Surrogate-model predictions

dititanium nitride (111) on an iron monostannide (10-10) substrate
functional: surrogate r2SCAN+rVV10
separation work: 2.67 J/m2

aluminum phosphide (110) on a CaMg<sub>2</sub>As<sub>2</sub> (0001) substrate
functional: surrogate r2SCAN+rVV10
separation work: 0.85 J/m2

hexagonal yttrium disilicide (11-20) on a MgCu<sub>2</sub> (110) substrate
functional: surrogate r2SCAN+rVV10
separation work: 2.21 J/m2

P4/mbm Nb3B2(100) on Fm-3m DyH2(111)
functional: surrogate r2SCAN+rVV10
separation work: 2.54 J/m2

titanium monoxide (20-1) on a tantalum phosphide (101) substrate
functional: surrogate r2SCAN+rVV10
separation work: 2.53 J/m2

niobium triselenide (001) on a tribarium silicate (001) substrate
functional: surrogate r2SCAN+rVV10
remark: this method failed a lab check: work of separation
separation work: 0.64 J/m2

P4132 Nb3Al2C(110) on F-43m GaAs(110)
functional: surrogate r2SCAN+rVV10
remark: this method failed a lab check: work of separation
separation work: 2 J/m2

manganese telluride (10-10) on a potassium hexachloropalladate(IV) (111) substrate
functional: surrogate r2SCAN+rVV10
separation work: 0.27 J/m2

tantalum (100) on a strontium hydride bromide (001) substrate
functional: surrogate r2SCAN+rVV10
remark: this method failed a lab check: work of separation
separation work: 0.55 J/m2

yttrium monosilicide (010) on an Y<sub>5</sub>Ge<sub>3</sub> (0001) substrate
functional: surrogate r2SCAN+rVV10
separation work: 1.88 J/m2

thorium oxysulfide (001) on a bismuth indate (100) substrate
functional: surrogate r2SCAN+rVV10
separation work: 0.93 J/m2

Cmcm VB(010) on Fm-3m Co2MnAl(110)
functional: surrogate r2SCAN+rVV10
separation work: 4.97 J/m2

arsenic (0001) on a pentatantalum trisilicide (110) substrate
functional: surrogate r2SCAN+rVV10
separation work: 2.44 J/m2

zirconium (0001) on an YAg (111) substrate
functional: surrogate r2SCAN+rVV10
separation work: 2.48 J/m2

potassium tantalate (110) on a Ca<sub>3</sub>AsN (100) substrate
functional: surrogate r2SCAN+rVV10
separation work: 1.14 J/m2

tungsten disilicide (101) on a cubic germanium telluride (111) substrate
functional: surrogate r2SCAN+rVV10
remark: this method failed a lab check: work of separation
separation work: 1.27 J/m2

R-3m Y2C(0001) on P6322 Ni3N(0001)
functional: surrogate r2SCAN+rVV10
separation work: 4.17 J/m2

R-3m Sb(0001) on Pnma Fe3C(010)
functional: surrogate r2SCAN+rVV10
separation work: 2.21 J/m2

Fd-3m Pd13Te3(111) on Fm-3m VH2(111)
functional: surrogate r2SCAN+rVV10
separation work: 2.35 J/m2

BST50 (100) [perovskite (110)] on a zinc germanium phosphide (110) substrate
functional: surrogate r2SCAN+rVV10
separation work: 1.02 J/m2

Fd-3m YRh2(100) on Pna21 CdP2(100)
functional: surrogate r2SCAN+rVV10
remark: this method failed a lab check: work of separation
separation work: 2.5 J/m2

monoclinic bismuth vanadate (110) on a zinc metavanadate (001) substrate
functional: surrogate r2SCAN+rVV10
separation work: 0.88 J/m2

VNi<sub>3</sub> (101) on a Co<sub>2</sub>MnSi (111) substrate
functional: surrogate r2SCAN+rVV10
separation work: 5.25 J/m2

calcium iodide (0001) on an aluminum phosphide (111)B substrate
functional: surrogate r2SCAN+rVV10
separation work: 0.19 J/m2

Fm-3m Cu(100) on P63mc PbI2(0001)
functional: surrogate r2SCAN+rVV10
remark: this method failed a lab check: work of separation
separation work: 0.43 J/m2

terbium monotelluride (100) on a zinc aluminum telluride (100) substrate
functional: surrogate r2SCAN+rVV10
remark: this method failed a lab check: work of separation
separation work: 0.54 J/m2

copper (111)/PtCoO<sub>2</sub> (01−12) (delafossite type) stack
functional: surrogate r2SCAN+rVV10
remark: this method has passed no lab check, and failed one on pairs that react
ideal work of separation (W<sub>sep</sub>): 2.24 J/m2

tantalum triselenide (001) on a ZrCoBi (110) substrate
functional: surrogate r2SCAN+rVV10
remark: this method failed a lab check: work of separation
separation work: 1.27 J/m2

Nb<sub>3</sub>Pt (111) on a samarium (0001) substrate
functional: surrogate r2SCAN+rVV10
separation work: 3.43 J/m2

thorium (100) on a BaCu<sub>4</sub>S<sub>3</sub> (021) substrate
functional: surrogate r2SCAN+rVV10
remark: this method failed a lab check: work of separation
separation work: 2.44 J/m2

aluminum (110) on an IrGe<sub>4</sub> (10-11) substrate
functional: surrogate r2SCAN+rVV10
separation work: 1.7 J/m2

P-62m CaAgAs(10-10) on P63mc CdSe(10-10)
functional: surrogate r2SCAN+rVV10
separation work: 1.3 J/m2